YbScV₂O₈ (C2/c); ML-r2SCAN meta-GGA; effective mass (holes): 8 m₀
LiTl₃Ce₂Te₆ (C2/m); ML-r²SCAN+rVV10; effective mass (holes): 0.8 m₀
NaTaSiO5 (C2/c); ML-r²SCAN+rVV10; effective mass (holes): 3.2 m₀
CsMgO₂ (Cmcm); ML-r2SCAN meta-GGA; effective mass (holes): 4 m₀
Ba₆Cu₄Ni₃CO₂₃ (R3); ML-r²SCAN+U; effective mass (holes): 8 m₀
lithium superoxide (P1̄); ML-r2SCAN meta-GGA; effective mass (holes): 5 m₀
LiCr₃S₅ (C2/m); ML-r2SCAN meta-GGA; effective mass (holes): 2.4 m₀
K₁₀P₃Ru₂O₄F₂₅ (I4mm); ML-r2SCAN meta-GGA; effective mass (holes): 38 m₀
FrBa₂Ni₂F₉ (R3m); ML-r²SCAN+U; effective mass (holes): 14 m₀
CaCrSbSeO₂F₃ (I4̄m2); ML-r2SCAN meta-GGA; effective mass (holes): 2.7 m₀
Na₂LiPSe₄ (P2/m); ML-r²SCAN+rVV10; effective mass (holes): 1.1 m₀
KRbLi₃GaS₄ (R3); ML-r2SCAN meta-GGA; effective mass (holes): 2.2 m₀
potassium hexabromostannate (Fm3̄m); ML-r²SCAN+rVV10; effective mass (holes): 1.4 m₀
C₆H₈Cl₂CsN₄ (P1̄); ML-r²SCAN+rVV10; effective mass (holes): 9 m₀
PbBiSc₅Ti₁₁O₃₂ (Cm); ML-r2SCAN meta-GGA; effective mass (holes): 7 m₀
C24H24O2S6 (P-1); ML-r²SCAN, without spin-orbit coupling, averaged at 300 K, over all directions; average hole effective mass: 6 m₀